Machine-learning estimates, not calculations

Within estimated DFT-HSE06, interstitial Cu next to interstitial Li in diamond cubic Si in Fd-3m is found to have a complex binding energy (E_F at the VBM, > 0 is attractive) of -0.23 eV.
Within surrogate DFT-HSE06, C on O's site next to interstitial Cr in rutile GeO2 in P42/mnm is found to have a complex binding energy ((C_O–Crᵢ)[0] formed from C_O[-] + Crᵢ[+], > 0 is attractive) of 2.54 eV.
Within estimated DFT-HSE06, a Ni–Ni defect pair (Niᵢ–Niᵢ) in gallium(III) nitride is found to have a complex binding energy ((Niᵢ–Niᵢ)[0] formed from Niᵢ[0] + Niᵢ[0], > 0 is attractive) of 0.4 eV.
Ti on Ga's site next to interstitial Mn in beta-Ga2O3 in C2/m was studied in ML-predicted DFT-HSE06, where its complex binding energy ((Ti_Ga–Mnᵢ)[3+] formed from Ti_Ga[+] + Mnᵢ[2+], > 0 is attractive) equals -0.86 eV.
A Fe–Re defect pair (Fe_Mg–Re_Mg) in magnesia was studied in ML-DFT-HSE06, where its complex binding energy ((Fe_Mg–Re_Mg)[0] formed from Fe_Mg[0] + Re_Mg[0], > 0 is attractive) equals 0.55 eV.
A Cu–Ni defect pair (Cu_Ge–Ni_Ge) in germanium was studied in ML-predicted DFT-HSE06, where its complex binding energy (neutral defects, > 0 is attractive) equals 1.02 eV.
Within surrogate DFT-HSE06, a Bi–O defect pair (Bi_C–Oᵢ) in 4H-carborundum is found to have a complex binding energy ((Bi_C–Oᵢ)[2+] formed from Bi_C[+] + Oᵢ[+], > 0 is attractive) of 0.22 eV.
Within estimated DFT-HSE06, a Mo–Nb defect pair (Mo_W–Nb_W) in 2H-tungsten disulphide in P6₃/mmc is found to have a complex binding energy (neutral defects, > 0 is attractive) of -0.17 eV.
Within ML-DFT-HSE06, a Ca–Se defect pair (Ca_La–Se_O) in hexagonal lanthanum(III) oxide in P-3m1 is found to have a complex binding energy ((Ca_La–Se_O)[7+] formed from Ca_La[+] + Se_O[6+], > 0 is attractive) of 1.66 eV.
A defect pair of a Na interstitial defect and a vanadium interstitial defect in m-zirconium oxide was studied in estimated DFT-HSE06, where its complex binding energy (neutral defects, > 0 is attractive) equals 0.81 eV.
A Sr–Cu defect pair (Sr_Si–Cuᵢ) in quartz (silicon dioxide) in P3₂21 was studied in ML-predicted DFT-HSE06, where its complex binding energy (neutral defects, > 0 is attractive) equals 6.84 eV.
Within surrogate DFT-HSE06, a P–Co defect pair (P_N–Coᵢ) in disilicon dinitride oxide in Cmc2₁ is found to have a complex binding energy (E_F at midgap, > 0 is attractive) of 0.39 eV.
Ta on In's site next to a vacancy of In in zinc-blende InP in F-43m was studied in ML-predicted DFT-HSE06, where its complex binding energy ((Ta_In–V_In)[0] formed from Ta_In[2+] + V_In[2-], > 0 is attractive) equals 1.44 eV.
Within ML-estimated DFT-HSE06, La on W's site next to interstitial Li in 2H-WSe2 in P63/mmc is found to have a complex binding energy ((La_W–Liᵢ)[0] formed from La_W[-] + Liᵢ[+], > 0 is attractive) of 0.56 eV.
Within surrogate DFT-HSE06, a Mg–Ni defect pair (Mg_C–Niᵢ) in carbon in Fd-3m is found to have a complex binding energy ((Mg_C–Niᵢ)[+] formed from Mg_C[0] + Niᵢ[+], > 0 is attractive) of 3.64 eV.
A Mn–Nb defect pair (Mn_Zn–Nb_Zn) in indium gallium zinc oxide in P2/m (long-range-ordered alloy) was studied in ML-DFT-HSE06, where its complex binding energy ((Mn_Zn–Nb_Zn)[+] formed from Mn_Zn[0] + Nb_Zn[+], > 0 is attractive) equals 0.17 eV.